Estimates for ideal, clean interfaces

| formula | method | remark | work of separation [J m⁻²] |
|---|---|---|---|
| TaIr$_{3}$ (110) [Pm$\bar{3}$m] on a Cd (10$\bar{1}$0) [P6$_{3}$/mmc] substrate | ML-predicted r2SCAN+rVV10 | - | 3.51 |
| Rh (111) [Fm$\bar{3}$m] on a MgAg (100) [Pm$\bar{3}$m] substrate | ML-predicted r2SCAN+rVV10 | - | 3.41 |
| NaI (100) [Fm$\bar{3}$m] on a CuBS$_{2}$ (101) [I$\bar{4}$2d] substrate | ML-predicted r2SCAN+rVV10 | - | 0.5 |
| Ti$_{8}$C$_{5}$ (01$\bar{1}$2) [R$\bar{3}$m] on a FeAl$_{3}$Si$_{2}$ (100) [Pbcn] substrate | ML-predicted r2SCAN+rVV10 | - | 2.82 |
| Tc (10$\bar{1}$1) [P6$_{3}$/mmc] on a Pt (110) [Fm$\bar{3}$m] substrate | ML-predicted r2SCAN+rVV10 | - | 5.24 |
| CoCr$_{2}$O$_{4}$ (100) [Fd$\bar{3}$m] on a SnF$_{3}$ (100) [Fm$\bar{3}$m] substrate | ML-predicted r2SCAN+rVV10 | - | 1.46 |
| Ti (0001) [P6$_{3}$/mmc] on a CoGa (111) [Pm$\bar{3}$m] substrate | ML-predicted r2SCAN+rVV10 | - | 5.19 |
| NiAl (111) [Pm$\bar{3}$m] on a TmTl (111) [Pm$\bar{3}$m] substrate | ML-predicted r2SCAN+rVV10 | - | 2.89 |
| MnSb (10$\bar{1}$0) [P6$_{3}$/mmc] on a Ga$_{2}$O$_{3}$ (100) [C2/m] substrate | ML-predicted r2SCAN+rVV10 | this method failed a lab check: work of separation | 0.32 |
| P63/mcm Ti5Si3(0001) on Cmce Ga(001) | ML-predicted r2SCAN+rVV10 | - | 3.18 |
| Ta$_{2}$C (0001) [P$\bar{3}$m1] on a Cs$_{2}$GeF$_{6}$ (111) [Fm$\bar{3}$m] substrate | ML-predicted r2SCAN+rVV10 | this method failed a lab check: work of separation | 0.53 |
| Tc (10$\bar{1}$1) [P6$_{3}$/mmc] on a CoSi$_{2}$ (111) [Fm$\bar{3}$m] substrate | ML-predicted r2SCAN+rVV10 | - | 4.38 |